# Output of a DFT surrogate for real and hypothetical materials (not first-principles results)

Q: What does ML-r²SCAN+U give for VCaSb2O8 [P63/mmc, No. 194] (remark: without LO-TO splitting)?
A: The highest zone-center phonon is 789 cm-1.

Task: estimate the ML-r²SCAN+U result for V3P2O8 [C2/m, No. 12] (remark: without LO-TO splitting).
Answer: highest zone-center phonon 1057 cm-1

Q: What does ML-r²SCAN+U give for Li2GeVO5 [P4/nmm, No. 129] (remark: without LO-TO splitting)?
A: The highest zone-center phonon is 931 cm-1.

Task: estimate the ML-DFT-HSE06 result for SrGe2B2S6 [R-3, No. 148] (remark: without LO-TO splitting).
Answer: highest zone-center phonon 851 cm-1

Q: What does ML-r²SCAN+rVV10 give for Ca5ZnSe6 [C2/m] (remark: without LO-TO splitting)?
A: The highest zone-center phonon is 244 cm-1.

Task: estimate the ML-DFT-r2SCAN result for Nd2OSF2 [P63/m, No. 176] (remark: without LO-TO splitting).
Answer: highest zone-center phonon 522 cm-1

Task: estimate the ML-r²SCAN+rVV10 result for CoF4 [P21/c, No. 14] (remark: without LO-TO splitting).
Answer: highest zone-center phonon 735 cm-1

Task: estimate the ML-r²SCAN+rVV10 result for Ga2BaGeTe5 [P21, No. 4] (remark: without LO-TO splitting).
Answer: highest zone-center phonon 245 cm-1

Q: What does ML-PBEsol+U give for Ta2ZrZnO8 [P-1, No. 2] (remark: without LO-TO splitting)?
A: The highest zone-center phonon is 857 cm-1.

Task: estimate the ML-DFT-r2SCAN result for Ag13Ge2Bi3S15 [R3, No. 146] (remark: without LO-TO splitting).
Answer: highest zone-center phonon 378 cm-1

Task: estimate the ML-r²SCAN+rVV10 result for MnCu2GeTe3S [Cm, No. 8] (remark: without LO-TO splitting).
Answer: highest zone-center phonon 320 cm-1

Task: estimate the ML-DFT-r2SCAN result for Rh4Er3TbO12 [Pnma, No. 62] (remark: without LO-TO splitting).
Answer: highest zone-center phonon 664 cm-1